1. interface of gallium arsenide with GaP₀.₁₈₇₅As₀.₈₁₂₅ on a (001) In₀.₀₆₂₅Ga₀.₉₃₇₅As substrate: ML-HSE06 + spin-orbit coupling (remark: this method failed a lab check) hole barrier from the first layer into the second 0.04 eV
2. CsLi₂Bi in P6₃/mmc, no. 194: ML-r2SCAN and r2SCAN+rVV10 electronic permittivity 6.97
3. gallium nitride with an a-Hf₀.₉Er₀.₁O₁.₆₇N₀.₁₉ overlayer: ML-r2SCAN with hybrid band edges (remark: a learned potential made the glass; this method failed a lab check; 4f levels left out) electron barrier 1.58 eV
4. Sr₄Li in I4₁/amd, no. 141: ML-r2SCAN plasma frequency 2.42 eV
5. monolayer WSSe (S side down) on Cu3Au(111): ML-r2SCAN+rVV10 unrelaxed work of separation 0.72 J/m²
6. ZrSi (zirconium monosilicide) in Pnma, no. 62, (211) facet: ML-r2SCAN+rVV10 work function 3.86 eV
7. cubic scandium arsenide (100) deposited on fcc gold(100): ML-r2SCAN+rVV10 (remark: this method failed a lab check) work of separation 1.71 J/m²
8. Y₂RhSn in P2₁/m, no. 11, (201) facet: ML-RPBE adsorption energy of CH3 by RPBE 0.38 eV
9. MgCoS₂ in Pmn2₁, no. 31, substitutional N impurity at the S site (N_S): ML-r2SCAN with HSE06 band edges (remark: further charges may be stable) transition level above valence band (0/-1) 0.91 eV
10. CaEr₂S₄ (calcium erbium sulfide) in P4₂, no. 77, antisite Er on the Ca sublattice (Er_Ca), Δμ at the growth limit of lowest defect ΔHf: ML-r2SCAN with HSE06 band edges (remark: further charges may be stable) formation energy with Fermi level in mid gap -1.22 eV
11. solid solution of hydrogen in silver at a temperature of 700 K: ML-r2SCAN free energy of segregation to grain boundaries 0.01 eV
12. amorphous Te71Ni25Ta4 oxide: ML-r2SCAN (remark: a learned potential made the glass) static dielectric constant 19.4
13. Sr₁₂Sn₄OSe₁₅ in I-43m, no. 217: ML-r2SCAN energy of formation -1.90 eV per atom
14. Ni₃₅P₂₆Ta₂₂Fe₁₇ glass: ML-r2SCAN (remark: a learned potential made the glass; the modulus is about 15% above a fully relaxed glass's) Young's modulus 156 GPa
15. Gd₃Au₅O₁₂ in Ia-3d, no. 230, single Au ↔ Gd site swap, charge: 0: ML-r2SCAN energy to exchange two nearby atoms 2.94 eV
16. Se in Cu at 750 K: ML-r2SCAN free energy of segregation to grain boundaries -0.79 eV
17. Nb₇₇Sb₂₃ glass: ML-r2SCAN with HSE06's shift (remark: a learned potential made the glass; this method failed a lab check) predicted Tauc gap 2.67 eV
18. La0.5Y0.5ScO3/Ba0.5Sr0.5TiO3 on SrTiO3(001): an ML model of a dielectric-dependent hybrid + spin-orbit coupling (remark: this method failed a lab check) electron barrier from the first layer into the second -2.85 eV
19. interface of yttrium scandate with Ba₀.₅Pb₀.₅Sn₀.₂₅Ti₀.₇₅O₃ on a (001) Sr₀.₅Pb₀.₅TiO₃ substrate: an ML model of a dielectric-dependent hybrid + spin-orbit coupling (remark: this method failed a lab check) electron barrier from the first layer into the second -3.34 eV
20. NaAlTe₂ in I4/mcm, no. 140: ML-r2SCAN and r2SCAN+rVV10 static permittivity 15.0
21. Ca₄GeTe₂ in I-42m, no. 121: ML-r2SCAN+rVV10 energy of formation -1.34 eV per atom
22. ScNiCu₂ in R3m, no. 160: ML-r2SCAN predicted band gap 0.00 eV
23. Ta₂TlF₁₂ in P-1, no. 2, (011) facet, from the bulk band edges: ML-HSE06 ionization potential 10.53 eV
24. La₂AuSi₃ in Fmmm, no. 69: ML-r2SCAN shear modulus 65 GPa
25. α-terbium sesquisulfide, Cu interstitial defect (Cuᵢ): ML-HSE06 (remark: further charges may be stable; 4f levels left out) transition level above valence band (+1/0) 1.30 eV
26. Ca₅LaAu₆ in Cmmm, no. 65: ML-r2SCAN shear modulus 21.8 GPa
27. BaBeAl₉Ag₇ in P3, no. 143: ML-r2SCAN (remark: without LO-TO splitting) top optical phonon 419 cm⁻¹
28. RbScTe₂ in Pm, no. 6: ML-r2SCAN+rVV10 shear modulus 18.9 GPa
29. Mg₃Ga₁₀Ge₃P₁₆ in P-43n, no. 218: ML-r2SCANh static permittivity 10.7
30. Ba12Sr24Pd5Pt10Au3 in P312, (0001) surface: an ML model of the study of adsorption in HSE06 (starting from r2SCAN's structures) adsorption energy of CO by HSE06 -0.81 eV
31. Co₇Ag₈Te₁₄RhSe₂ in Pmm2, no. 25: ML-r2SCAN+rVV10 predicted band gap 0.00 eV
32. MgMoO₄ (magnesium molybdate) in Cmcm, no. 63: ML-r2SCAN hole mass 2.41 m_e